| Compound | Space group | Case | Functional | Formation energy [eV] |
|---|---|---|---|---|
| Pb₂SeO | I4₁/amd | v_O⁰ center, O-rich limit | ML-DFT (r2SCAN) | 3.32 |